## RbTlAl2Cl8 in R-3
ML-r2SCAN+rVV10 results
density: 3.04 g/cm³